Machine-learning estimates, not calculations

tetragonal Zr2Ni (110) on top of hexagonal Ta2GaC (0001) was studied in ML-r²SCAN+rVV10, where its W_sep equals 4.54 J/m2.
Within ML-r²SCAN+rVV10, a film of CuPd (110) on 4H-structured silicon carbide (10−10) (remark: this method failed its lab check) is found to have a W_sep of 3.14 J/m2.
rock-salt potassium hydride (110) on top of tetragonal AlInAs2 (001) [zincblende (100)] was studied in ML-r²SCAN+rVV10, where its W_sep equals 1.09 J/m2.
Within ML-r²SCAN+rVV10, CsCl-type TbZn (111) on top of cubic lead selenide (100) (remark: this method failed a lab check: work of separation) is found to have a W_sep of 2.12 J/m2.